Surrogate-model predictions for real and hypothetical materials (not first-principles results).

Formula & Theory & Remark & Result \\
\hline
C2/m Pt3Si(10-1) on Cmme Pb2OClF(001) & ML-r2SCAN+rVV10 with HSE06 band edges & this method failed a lab check & electron barrier 1.26 eV \\
In$_{0.4375}$Ga$_{0.5625}$As$_{0.625}$P$_{0.375}$/aluminum antimonide heterojunction, coherently strained to (110)-oriented GaAs$_{0.875}$Sb$_{0.125}$ & ML-HSE06+SOC & this method failed a lab check & electron barrier from the first layer into the second 0.08 eV \\